A fitted model's guesses (not first-principles results)

ML-r2SCAN+rVV10 predicts that rhombohedral GaK8As3Te4 (R-3m) has a predicted band gap Eg of 1.43 eV.